We used a machine-learned model to estimate what the named method would give for every value below; these are not calculations or measurements. Some random noise has been added.

With exchange and correlation described by ML-predicted r2SCAN, the bulk-to-interface segregation energy for a single Pt interstitial at the interface of Nb on Si(110) (remark: an idealized interface) is -3.1 eV.
The ML-predicted r2SCAN value of the segregation energy (energy change on moving the dopant from inside the semiconductor to its most stable interface site) for the Hf_i defect sitting between the Fe3Si film and the SiGe(110) surface (remark: an idealized interface) is about -2.67 eV.
For Ag on Si's site next to interstitial Hf in diamond cubic Si (Fd-3m), the binding energy of the complex (energy cost of separating the pair) for neutral defects at the ML-predicted HSE06 level of theory is about 2.0 eV.
For the binding energy E$_{b}$ for neutral defects (isolated defects minus complex) for the Pt$_{i}$-Ba$_{Ge}$ complex in Ge (germanium), the ML-predicted HSE06 value is 2.43 eV.
For an extra W atom between lattice sites at the buried interface of HfSn-covered Si(100) (remark: an idealized interface), ML-predicted r2SCAN gives the interfacial dopant segregation energy as -2.86 eV.
Within the ML-predicted r2SCAN+rVV10 approximation, the work of separation after relaxation for a film of Ga(010) on WSi2(001) with O impurities at 1.3e15 cm⁻² at the interface (remark: this method has passed no lab check, and failed one on pairs that react) takes the value 0.95 J/m2.
With exchange and correlation described by ML-predicted r2SCAN, the segregation energy for substitutional B on the Si site at the RhIn/Si(100) interface (remark: an idealized interface) is -0.6 eV.
Entry for a Fᵢ-Niᵢ pair in diamond-cubic Ge (#227): ML-predicted HSE06 pair binding energy (neutral pair from neutral constituents, positive if bound) = 0.8 eV.
Based on ML-predicted r2SCAN, the work of separation for Au(001) on baddeleyite-type HfO2(111) with S at 4.1 atoms per nm² between them (remark: not checked against measurements) is estimated at 0.1 J/m2.
Note that the ML-predicted r2SCAN segregation energy per atom (most stable interface position minus a position inside the semiconductor) for Sn at a site normally held by Si at an interface site in the Cr3Ge (A15)/SiGe(100) stack (remark: an idealized interface) is -0.30 eV.
Within the ML-predicted r2SCAN approximation, the dopant segregation energy (positive if the dopant prefers the semiconductor interior to every interface site) for Nb at an interstitial site at the interface of CaSi on Ge(100) (remark: an idealized interface) takes the value -1.61 eV.
The ML-predicted HSE06 functional places the pair binding energy for neutral defects (energy released on pairing) for Fe$_{\mathrm{Si}}$–Pd$_{\mathrm{i}}$ in β-Si$_3$N$_4$ at about 4.6 eV.
In this work, the E_bind (isolated defects minus complex) for neutral pair from neutral constituents for a vacancy of Ge next to Au on Ge's site in zinc-blende SiGe (F-43m, an ordered alloy) at the ML-predicted HSE06 level is about 1.5 eV.
Method: ML-predicted r2SCAN; property: relaxed separation energy per unit area; structure: CuZn(110) deposited over 6.7 atoms of B per square nanometre on N-terminated tungsten carbide-type TaN(0001) (remark: not checked against measurements); value: 0.9 J/m2.
Next is a layer of Pd(001) on a substrate of polar orthorhombic hafnia-type ZrO2(110) with 2.7e14 Zr atoms per square centimetre sandwiched between them (remark: this method failed a lab check: a work of adhesion's change between two substrates), where ML-predicted r2SCAN+rVV10 puts the impurity-modified work of separation at 2.22 J/m2.
